Surrogate-model predictions

Crystal	Space group	System	Method	Remark	Result
ordered Hf0.5Zr0.5O2	Pc, No. 7	phosphorus substitutional on hafnium complexed with a lanthanum substitutional on zirconium (PHf–LaZr), ordered alloy	ML-predicted HSE	shallow levels aren't counted	donor level (0/+1) above E_v 0.73 eV
monoclinic gallium(III) oxide	-	yttrium substitutional on gallium complexed with a tungsten substitutional on gallium (YGa–WGa)	ML-estimated HSE	-	pair binding energy for (W_Ga-Y_Ga)⁺² from W_Ga⁺² + Y_Ga⁰ (positive means attraction) 0.03 eV
zinc blende silicon carbide	-	scandium substitutional on carbon complexed with a boron substitutional on carbon (ScC–BC)	ML-estimated HSE	-	pair binding energy for (B_C-Sc_C)⁺¹ from B_C⁰ + Sc_C⁺¹ (positive means attraction) 1.44 eV
anatase (titania)	-	niobium substitutional on titanium complexed with a beryllium substitutional on titanium (NbTi–BeTi)	ML-predicted HSE	-	pair binding energy for (Be_Ti-Nb_Ti)⁺² from Be_Ti⁺¹ + Nb_Ti⁺¹ (positive means attraction) 0.14 eV
cubic boron arsenide	F-43m, No. 216	tungsten substitutional on boron complexed with a manganese substitutional on boron (WB–MnB)	ML-predicted HSE	-	pair binding energy for (Mn_B-W_B)⁺² from Mn_B⁰ + W_B⁺² (positive means attraction) 0.24 eV
Rh (rhodium metal)	Fm-3m, No. 225	iodine–vacancy pair moving on the rhodium sublattice, fcc	ML-r²SCAN	-	migration barrier 1.76 eV
alpha-aluminum oxide	R-3c, No. 167	indium substitutional on aluminum complexed with a hafnium substitutional on aluminum (InAl–HfAl)	surrogate HSE	shallow levels aren't counted	transition level (-1/+1) above E_v 6.41 eV
zinc-blende GaP	F-43m	C on P's site next to Zr on Ga's site	estimated HSE	-	pair binding energy for neutral pair from neutral constituents (positive means attraction) 2.43 eV
m-hafnia	-	phosphorus substitutional on oxygen complexed with a barium substitutional on hafnium (PO–BaHf)	ML-estimated HSE	-	pair binding energy for (Ba_Hf-P_O)⁺⁵ from Ba_Hf⁰ + P_O⁺⁵ (positive means attraction) 3.99 eV
B4 zinc(II) oxide	-	zinc self-interstitial complexed with a tantalum substitutional on zinc (Zn_i–Ta_Zn)	ML-HSE	shallow levels aren't counted	triple donor level (+2/+3) above E_v 1.93 eV
wurtzite gallium(III) nitride	P6_3mc, No. 186	oxygen interstitial complexed with the nitrogen self-interstitial (O_i–N_i)	ML-predicted HSE	shallow levels aren't counted	acceptor ionization energy (-1/0) 2.34 eV
wurtzite AlN	P63mc	As on N's site next to interstitial Ni	ML-predicted HSE	-	pair binding energy for (As_N-Ni_i)⁺⁴ from As_N⁺² + Ni_i⁺² (positive means attraction) -0.89 eV
ordered Si0.5Ge0.5	F-43m, No. 216	chromium interstitial migration, ordered zinc-blende, q = +3	ML-estimated r²SCAN	-	migration barrier 1.26 eV
alpha-quartz GeO2	P3121	interstitial H next to interstitial Mn	ML-estimated HSE	shallow levels aren't counted	donor ionization energy (0/+1) 1.58 eV
zinc blende gallium(III) arsenide	F-43m, No. 216	manganese interstitial complexed with a silicon substitutional on gallium (Mn_i–Si_Ga)	ML-predicted HSE	shallow levels aren't counted	donor ionization energy (0/+1) 0.08 eV
hexagonal La2O3	P-3m1	Al on La's site next to interstitial F	estimated HSE	shallow levels aren't counted	acceptor ionization energy (-1/0) 1.06 eV
BN (boron nitride)	F-43m, No. 216	yttrium interstitial migration, zinc-blende, q = +3	ML-estimated r²SCAN	-	migration barrier 2.57 eV
MgO	Fm-3m	Cl on O's site next to Zn on Mg's site	estimated HSE	shallow levels aren't counted	double donor level (+1/+2) below E_c 6.14 eV
beta-Si3N4	P63/m	Lu on Si's site next to O on N's site	surrogate HSE	shallow levels aren't counted	donor ionization energy (0/+1) 5.62 eV
ZnTe (zinc telluride)	F-43m, No. 216	tungsten–vacancy pair moving on the zinc sublattice, zinc-blende, q = -1	ML-predicted r²SCAN	-	migration barrier 1.69 eV
tungstenite (tungsten disulphide)	P6_3/mmc, No. 194	magnesium substitutional on tungsten complexed with an aluminum substitutional on tungsten (MgW–AlW)	ML-estimated HSE	-	pair binding energy for (Al_W-Mg_W)⁻² from Al_W⁻¹ + Mg_W⁻¹ (positive means attraction) 0.44 eV
ZrO2 (zirconium dioxide)	P2_1/c, No. 14	cobalt interstitial migration, monoclinic, q = 0	ML-r²SCAN	-	migration barrier 2.05 eV
HfSiO4	I41/amd	Cu on Hf's site next to Mg on Si's site	ML-HSE	-	pair binding energy for Fermi level in the middle of the gap (positive means attraction) -1.02 eV
bixbyite indium(III) oxide	-	tellurium substitutional on oxygen complexed with a fluorine substitutional on oxygen (TeO–FO)	ML-HSE	-	pair binding energy for (F_O-Te_O)⁺⁷ from F_O⁺¹ + Te_O⁺⁶ (positive means attraction) -1.37 eV
zinc blende ZnS	-	vanadium interstitial complexed with a boron substitutional on zinc	surrogate HSE	-	pair binding energy for neutral pair from neutral constituents (positive means attraction) 1.71 eV
diamond-cubic Ge	Fd-3m	In on Ge's site next to interstitial K	ML-predicted HSE	-	pair binding energy for neutral pair from neutral constituents (positive means attraction) 1.18 eV
rhombohedral LAO	R-3c, No. 167	tin substitutional on lanthanum complexed with a germanium substitutional on lanthanum (SnLa–GeLa)	estimated HSE	shallow levels aren't counted	transition level (0/+2) above E_v 3.43 eV
MoS2 (molybdenum disulphide)	P6_3/mmc, No. 194	oxygen interstitial migration, bulk 2H, q = 0	ML-predicted r²SCAN	-	migration barrier 1.36 eV
alpha-quartz silicon dioxide	-	phosphorus substitutional on silicon complexed with an iron substitutional on silicon (PSi–FeSi)	ML-HSE	-	pair binding energy for (Fe_Si-P_Si)⁰ from Fe_Si⁻¹ + P_Si⁺¹ (positive means attraction) 1.34 eV
Si2N2O	Cmc21	C on O's site next to Mg on Si's site	ML-estimated HSE	shallow levels aren't counted	acceptor level (-1/0) below E_c 4.13 eV
wurtzite beryllia	-	lithium interstitial complexed with a nitrogen substitutional on oxygen (Li_i–N_O)	ML-estimated HSE	-	pair binding energy for Fermi level at the valence band maximum (positive means attraction) -1.49 eV
InGaZnO4 (IGZO)	P2/m, No. 10	arsenic interstitial migration, ordered crystalline, q = +5	estimated r²SCAN	-	migration barrier 2.1 eV